Please note that all values here are machine-learned estimates of the indicated method's results, not actual calculations or measurements. Some random noise has been added.

The solute segregation energy (energy with the dopant at its preferred interface site less that with it in the semiconductor) that ML-estimated r²SCAN assigns to a single chlorine interstitial at the boundary between Si(110) and a film of FeCo$_2$Si (remark: an idealized interface) is -3.6 eV.
When the Sn(100)/Al$_2$O$_3$(0001) (corundum type) interface after the addition of hydrogen at an areal density of 7.7 nm^-2 (remark: not checked against measurements) is treated with ML-estimated r²SCAN, the impurity-modified work of separation is about 0.1 J/m2.
Our ML-estimated r²SCAN estimate of the work of separation (relaxed, with the impurity staying on whichever surface gives the lower energy) for the W(110)/molybdenum disilicide-structured MoSi$_2$(101) stack with 4.3e14 atoms/cm² of sulfur between the layers (remark: not checked against measurements) is 1.7 J/m2.
In the case of tellurium substituting for Si at the Si(001) face beneath a layer of Ta$_2$Si (remark: an idealized interface), the solute segregation energy (energy with the dopant at its preferred interface site less that with it in the semiconductor) from ML-estimated r²SCAN is -1.1 eV.
With exchange and correlation described by ML-estimated r²SCAN, the interfacial work of separation (both surfaces relaxed, impurity retained by the one that binds it more strongly) for HfO$_2$($\bar{1}$11) (baddeleyite type) covered first with carbon impurities at 1.1e15 cm⁻² and then with Pd(001) (remark: not checked against measurements) is 0.3 J/m2.
The value we adopt for the ML-estimated r2SCAN+rVV10 separation energy per unit area (after relaxation, impurity kept on the side that minimizes the energy) of the Pb(111)/rock salt-structured MgO(110) interface after the addition of carbon impurities at 2.7e14 cm⁻² (remark: this method failed a lab check: a work of adhesion's change between two substrates) is 0.9 J/m2.
With the ML-estimated r²SCAN functional, the interface segregation energy (lowest-energy interface site minus semiconductor bulk site) for the HfGe$_2$ (C49)/Si(110) interface with tantalum at an interstitial site (remark: an idealized interface) works out to -2.0 eV.
Based on ML-estimated HSE06, the neutral-pair binding energy for a single molybdenum adatom immediately neighbouring bromine on the S sublattice in 1L MoS$_2$ is estimated at about 2.43 eV.
The short answer is that the ML-estimated r²SCAN segregation energy per atom (most stable interface position minus a position inside the semiconductor) for the molybdenum interstitial at the boundary between Si(001) and a film of Gd (remark: an idealized interface) is about -3.3 eV.
With exchange and correlation described by ML-estimated r²SCAN, the bulk-to-interface transfer energy (dopant energy at the best interface site minus that in the semiconductor) for zinc occupying one Si site at the Ti$_3$Cu$_4$/Si(110) interface (remark: an idealized interface) is -1.4 eV.
